Estimated by a model fitted to DFT

monoclinic HfO2, nearest-neighbour pair of C substituting for O and substitutional Ni on the Hf site by surrogate HSE06 (remark: shallow levels aren't counted) => ε(0/-1) referenced to the valence band edge 3.73 eV
wurtzite GaN, Na_Ga substitutional defect adjacent to Be substituting for Ga by surrogate HSE06 => binding energy for Be_Ga(-1) + Na_Ga(-1) → Be_Ga–Na_Ga(-2) 0.14 eV